# Output of a DFT surrogate (not first-principles results)

Ti2V2In (space group I4/mmm), Ti and In on each other's sites, charge: 0 by ML-r²SCAN => close anti-site pair energy 1.08 eV
orthorhombic Ba4Ca2Fe6Si2P6C (space group Amm2, No. 38) by ML-r²SCAN => predicted electronic band gap 0.00 eV
CaSi/α-Ga2O3(0001) by ML-r²SCAN with HSE06 band edges (remark: this method failed a lab check) => electron injection barrier -0.08 eV
orthorhombic Mo3NiB3 (space group Cmcm, No. 63), (130) face by an ML model of the study of adsorption in HSE06 (starting from r²SCAN's structures) => O adsorption energy (HSE06) -1.40 eV